1. TcMn2C [Pnma], (111) surface: ML-r2SCAN work function Φ 4.07 eV
2. MgZnNiBr<sub>3</sub>F<sub>3</sub> [Fmmm]: ML-r2SCAN+U and PBEsol+U ion-clamped dielectric constant 3.34
3. Cd(0001) on Sc-ended ScB2(11−21) (aluminium diboride structure): ML-r2SCAN+rVV10 (remark: this method failed a lab check) separation work 1.63 J m⁻²
4. titanium (Ti) [P6<sub>3</sub>/mmc], dilute solid solution of manganese: ML-r2SCAN heat of solution ΔH<sub>sol</sub> from the pure element 0.12 eV
5. interface between Nb<sub>3</sub>Ge and SiGe(110): ML-r2SCAN with HSE06 band edges (remark: this method failed a lab check) electron Schottky barrier 0.55 eV
6. ScTiGe [P4/nmm], (101) surface: ML-BEEF-vdW, on RPBE's structures BEEF-vdW hydrogen adsorption energy E<sub>ads</sub> -1.09 eV
7. (103)-oriented ScBiPt surface [Immm]: ML-r2SCAN+rVV10 work function Φ 3.97 eV
8. largely disordered Zr<sub>3</sub>Tc gate electrode on a-HfO<sub>2</sub>: ML-r2SCAN (remark: a learned potential made the glass; this method failed a lab check) effective gate work function φ<sub>m</sub>,eff 3.54 eV
9. LiBiSiS4 [P4/nnc]: ML-HSE06 predicted band gap E<sub>g</sub> 2.15 eV
10. a-Hf<sub>0.41</sub>Si<sub>0.36</sub>P<sub>0.23</sub>O<sub>2.115</sub>: ML-r2SCAN+rVV10 (remark: a learned potential made the glass) mass density 4.76 g cm⁻³
11. Ti host with Y solute at T = 450 K: ML-r2SCAN ΔG<sub>seg</sub> at grain boundaries -0.28 eV
12. tetragonal Nb<sub>4</sub>N<sub>5</sub>(100)/cubic AlP(100) contact: ML-r2SCAN+rVV10 with HSE06 band edges (remark: this method failed a lab check) electron Schottky barrier 0.79 eV
13. Fm-3m NaI(100) on P63/mmc MoTe2(0001): ML-r2SCAN+rVV10 with HSE06 band edges E<sub>v</sub>(film) - E<sub>v</sub>(substrate) -1.06 eV
14. amorphous Si84Sc16 oxide: an ML model of a learned potential mass density 2.34 g cm⁻³
15. Sr<sub>2</sub>CaU<sub>3</sub>O<sub>12</sub> [Fmm2]: ML-r2SCAN CBM effective mass 24.7 m_0
16. (100)-oriented Sc<sub>3</sub>Al<sub>5</sub>O<sub>12</sub> surface [P2<sub>1</sub>/m]: ML-r2SCAN VBM depth below vacuum 6.70 eV